Estimates for ideal, clean interfaces

- rhombohedral RbHoO₂(101̄1) with a cubic YPt₃(100) overlayer: estimated r2SCAN+rVV10 (remark: this method failed a lab check: work of separation) interfacial work of separation 0.77 J m⁻²
- P-62m TaN(10-10) on P63/mmc WSe2(0001): estimated r2SCAN+rVV10 (remark: this method failed a lab check: work of separation) interfacial work of separation 1.23 J m⁻²
- cubic LiGa(111) with a cubic LuRh₂(100) overlayer: estimated r2SCAN+rVV10 interfacial work of separation 2.65 J m⁻²
- tetragonal Zr₂Ni(110) with a cubic NbIr₃(100) overlayer: estimated r2SCAN+rVV10 interfacial work of separation 5.61 J m⁻²
- HfO₂(010) (Pbca) with an orthorhombic InPO₄(011) overlayer: estimated r2SCAN+rVV10 interfacial work of separation 1.78 J m⁻²
- cubic Ba₃SnO(100) with a cubic PdGa(100) overlayer: estimated r2SCAN+rVV10 interfacial work of separation 1.65 J m⁻²
- P63/mmc Ru(0001) on R-3m B(11-20): estimated r2SCAN+rVV10 (remark: this method failed a lab check: work of separation) interfacial work of separation 3.74 J m⁻²
- cubic Li₂Te(111) with an orthorhombic W₂C(010) overlayer: estimated r2SCAN+rVV10 (remark: this method failed a lab check: work of separation) interfacial work of separation 1.51 J m⁻²
- cubic IrAs₃(110) with a tetragonal BaO₂(001) overlayer: estimated r2SCAN+rVV10 interfacial work of separation 0.87 J m⁻²
- W(110) deposited on C-terminated antiperovskite-type Ti₃AlC(001): estimated r2SCAN+rVV10 (remark: this method has passed no lab check, and failed one on pairs that react) interfacial work of separation 4.71 J m⁻²
- P21/c Pd7Se2(001) on P63/mmc Zn(0001): estimated r2SCAN+rVV10 interfacial work of separation 2.39 J m⁻²
- R-3m Ti5Al2C3(0001) on P-3m1 PtTe2(0001): estimated r2SCAN+rVV10 interfacial work of separation 2.54 J m⁻²
- hexagonal Ru(101̄1) with a tetragonal Mo₅Si₃(100) overlayer: estimated r2SCAN+rVV10 interfacial work of separation 5.06 J m⁻²
- cubic FeRh(100) with a cubic K(110) overlayer: estimated r2SCAN+rVV10 interfacial work of separation 1.28 J m⁻²
- cubic HfO₂(111) with a hexagonal AlN(0001)A overlayer: estimated r2SCAN+rVV10 interfacial work of separation 2.64 J m⁻²
- P-3m1 Ni2In3(10-10) on P4/mbm Mo3B2(110): estimated r2SCAN+rVV10 interfacial work of separation 3.67 J m⁻²
- tetragonal NbPd₃(001) with an orthorhombic TiGe₂(111) overlayer: estimated r2SCAN+rVV10 interfacial work of separation 3.47 J m⁻²
- P63/mmc Cr2AlC(0001) on Fm-3m Co2FeSi(110): estimated r2SCAN+rVV10 interfacial work of separation 5.43 J m⁻²
- Sn(100) deposited on rock salt-type NaF(110): estimated r2SCAN+rVV10 (remark: this method failed a lab check: a work of adhesion's change between two substrates) interfacial work of separation 0.37 J m⁻²
- tetragonal InGaAs₂(001) [zincblende (100)] with a cubic RbAu(100) overlayer: estimated r2SCAN+rVV10 interfacial work of separation 0.98 J m⁻²
- trigonal MgBr₂(0001) with a rhombohedral CaGa₂As₂(101̄4) overlayer: estimated r2SCAN+rVV10 interfacial work of separation 0.23 J m⁻²
- tetragonal Sr₂TiO₄(001) with a monoclinic LaTaO₄(100) overlayer: estimated r2SCAN+rVV10 interfacial work of separation 1.4 J m⁻²
- hexagonal Be(0001) with a tetragonal V₃S(110) overlayer: estimated r2SCAN+rVV10 interfacial work of separation 2.99 J m⁻²
- monoclinic SrBiO₃(010) with a cubic Cr(100) overlayer: estimated r2SCAN+rVV10 (remark: this method failed a lab check: work of separation) interfacial work of separation 4.06 J m⁻²
- tetragonal InGaAs₂(100) [zincblende (110)] with a rhombohedral Al₂O₃(0001) overlayer: estimated r2SCAN+rVV10 interfacial work of separation 0.82 J m⁻²
- tetragonal AgLaOS(001) with a hexagonal LaZn₅(101̄0) overlayer: estimated r2SCAN+rVV10 (remark: this method failed a lab check: work of separation) interfacial work of separation 2.18 J m⁻²
- R-3 SbI3(0001) on P63/mmc Li3As(0001): estimated r2SCAN+rVV10 interfacial work of separation 0.49 J m⁻²
- cubic NbN(100) with an orthorhombic TiB(001) overlayer: estimated r2SCAN+rVV10 interfacial work of separation 4.65 J m⁻²
- P63/mmc Ti2AlC(0001) on P-62m TaN(10-11): estimated r2SCAN+rVV10 interfacial work of separation 4.31 J m⁻²
- Zn(0001) deposited on wurtzite-type BeO(112̄0): estimated r2SCAN+rVV10 (remark: this method failed a lab check: a work of adhesion's change between two substrates) interfacial work of separation 0.35 J m⁻²
- P63/mcm Ti5Si3(10-10) on P4/mmm CoPt(100): estimated r2SCAN+rVV10 interfacial work of separation 5.2 J m⁻²
- monoclinic ZrSe₃(001) with an orthorhombic CaSnO₃(100) overlayer: estimated r2SCAN+rVV10 interfacial work of separation 0.38 J m⁻²